A fitted model's guesses for real and hypothetical materials:

Within ML-r2SCAN+rVV10 with HSE06 band edges, Pn-3m SiC2N4(111) on I4/mmm Sr4As2O(001) is found to have a band offset VBM(film) − VBM(substrate) of -3.01 eV.
Au6Ni2Sb (#12) was studied in ML-r2SCAN, where its formation energy from the elements equals 0.05 eV/atom.
SrMg3Zn4Bi4TeSe3 (#139) was studied in ML-r2SCAN+rVV10, where its rigidity modulus equals 24.5 GPa.
Na2LiRhCl6 (#146) was studied in ML-PBE0, where its predicted VBM–CBM gap equals 4.32 eV.
Within ML-G0W0 with spin-orbit coupling, As2SeS (#29) is found to have a predicted VBM–CBM gap of 2.30 eV.
Hf5Sc5Sn6(100) (#38) was studied in ML-r2SCAN, where its surface energy γ equals 1.40 J/m^2.
Nitrogen on the boron site in LiIn2B4C5N5 (#99) was studied in ML-HSE06 (remark: further charges may be stable), where its ε(0/1+) − E_v equals 0.44 eV.
Sc2Pt5Ga(021) (#55) was studied in ML-r2SCAN, where its surface energy γ equals 1.62 J/m^2.